Surrogate-model predictions for real and hypothetical materials:

- Bi$_2$MoO$_6$(120)/ZnP$_2$(001) interface: ML-r2SCAN+rVV10 (remark: this method failed a lab check) W$_{sep}$ 0.73 J/m²